Surrogate-model predictions

* NbGe2(10-11) (P6222) on a ScAlN2(010) (Pmc21) [wurtzite (10-10)] substrate: ML-r2SCAN+rVV10 (remark: this method failed a lab check: work of separation) work of separation (WoS) 1.86 J/m²